| compound | symmetry | system | theory | remark | result |
|---|---|---|---|---|---|
| Pd3Sn/aluminum nitride (000-1) interface | - | - | ML-r2SCAN with HSE06 band edges | this method failed a lab check | electron barrier 3.63 eV |
| Ba4Ti3O10 | P21/c | (100) surface | ML-r2SCAN | - | adsorption energy of H by r2SCAN 0.39 eV |
| ordered Na0.5Li2.5NbSi4O12 | P1, No. 1 | (10-1) surface, from the bulk band edges | ML-r2SCAN | - | ionization energy 7.57 eV |
| SrCrS4 | P21/c, No. 14 | neutral S vacancy (V(S)), S-rich | ML-r2SCAN | - | formation energy 0.63 eV |